Estimates, from a fitted model

# ML-estimated total thermal conductivity [W/(cm K)]; ML-estimated volume per atom [Å³]
GeSe0.3O1.7 [I4_1/amd, no. 141]: 0.072 15.49
InCl3: 0.0169 26.5
K5SiAs3: 0.0095 31.1
Mo1.36Ir2.64: 0.443 14.43
Al2BiAs: 0.114 26.6
Eu3Te4: 0.0100 32.6
YCuSb [F-43m, no. 216]: 0.0439 21.9
Rb8MnZn2Br14: 0.0057 35.4